Neural-network predictions for materials that may not exist (not first-principles results):

RbFrSb2As2S7 [#1] / ML-r2SCAN+rVV10 / hole effective mass m_h*: 2.59 m₀
Sr2MnNbO6 [P21/c] / ML-r2SCAN+U / hole effective mass m_h*: 0.81 m₀
SrBa3At8SeS3O4 [#15] / ML-r2SCAN+rVV10 / hole effective mass m_h*: 1.12 m₀
C12H10Br2N2Mg [P-1] / ML-r2SCAN+rVV10 / hole effective mass m_h*: 5.2 m₀
C8H6BrF3N2O4 [#2] / ML-r2SCAN+rVV10 / hole effective mass m_h*: 11.1 m₀
WAlLa2N5 [#145] / ML-DFT-r2SCAN / hole effective mass m_h*: 1.88 m₀
Nb2NaGaO6 [#146] / ML-r2SCAN+U / hole effective mass m_h*: 1.62 m₀
strontium copper tellurate [#8] / ML-DFT-r2SCAN / hole effective mass m_h*: 2.94 m₀
RuCoSr2O6 [#12] / ML-r2SCAN+U / hole effective mass m_h*: 2.28 m₀
VTa3Sr3O12 [#148] / ML-r2SCAN+U / hole effective mass m_h*: 8.7 m₀
Cr3In2Fe3S8 [C2221] / ML-r2SCAN+rVV10 / hole effective mass m_h*: 5.8 m₀
C6H3Cl2OTl [#14] / ML-r2SCAN+rVV10 / hole effective mass m_h*: 4.0 m₀
PdTl2Cs2O6 [#12] / ML-DFT-r2SCAN / hole effective mass m_h*: 3.13 m₀
CoCaBaN2 [#12] / ML-DFT-r2SCAN / hole effective mass m_h*: 4.2 m₀
Na2La2O2TeSe [P4mm] / ML-DFT-r2SCAN / hole effective mass m_h*: 0.80 m₀
InScNa2Se4 [#10] / ML-DFT-r2SCAN / hole effective mass m_h*: 0.78 m₀
MnPdSrO6 [#42] / ML-DFT-r2SCAN / hole effective mass m_h*: 7.2 m₀
CsCuCeS3 [P21/m] / ML-r2SCAN+rVV10 / hole effective mass m_h*: 3.5 m₀
Rb2CrI2Cl2 [Cmce] / ML-r2SCAN+U+rVV10 / hole effective mass m_h*: 2.01 m₀
LaSiN2F [#63] / ML-DFT-r2SCAN / hole effective mass m_h*: 1.15 m₀
KAgAl2Cl8 [R-3] / ML-r2SCAN+rVV10 / hole effective mass m_h*: 9.6 m₀
Ta2CoZn2O8 [#15] / ML-r2SCAN+U+rVV10 / hole effective mass m_h*: 6.4 m₀
FeSi13As10P [#6] / ML-HSE06 with spin-orbit coupling where it matters, averaged at 300 K, over all directions / average hole effective mass (HSE06): 1.06 m₀
ZnY2Cs2S5 [#30] / ML-r2SCAN+rVV10 / hole effective mass m_h*: 1.18 m₀
La3Au3Te4 [I-43d] / ML-r2SCAN+rVV10 / hole effective mass m_h*: 1.58 m₀
BH14C3I3N6 [#63] / ML-r2SCAN+rVV10 / hole effective mass m_h*: 1.92 m₀
C21H34O4STi [#1] / ML-r2SCAN+rVV10 / hole effective mass m_h*: 15.0 m₀
CoVLaSrO6 [#87] / ML-r2SCAN+U / hole effective mass m_h*: 4.2 m₀
Fe2ZnF8 [#198] / ML-r2SCAN+U+rVV10 / hole effective mass m_h*: 10.7 m₀
Rb2Sr3SnPdSe3O4 [Pnma] / ML-DFT-r2SCAN / hole effective mass m_h*: 3.8 m₀
CrAlSm2O6 [#14] / ML-DFT-r2SCAN / hole effective mass m_h*: 4.7 m₀
C14H12ClNO2 [#2] / ML-r2SCAN+rVV10 / hole effective mass m_h*: 9.3 m₀